AgAs$_{2}$Sc$_{6}$Se$_{3}$ (C2/m) by ML-r2SCAN => C$_{abs}$/V of a small sphere in water (700–1350 nm) 11.5 μm²/μm³
La$_{4}$TaZn$_{3}$ (R-3m) by ML-r2SCAN => C$_{abs}$/V of a small sphere in water (700–1350 nm) 4.58 μm²/μm³
Ca$_{3}$Cu (Cmcm) by ML-r2SCAN => C$_{abs}$/V of a small sphere in water (700–1350 nm) 5.03 μm²/μm³
DyGeIn (P6$_{3}$/mmc) by ML-r2SCAN => C$_{abs}$/V of a small sphere in water (700–1350 nm) 4.40 μm²/μm³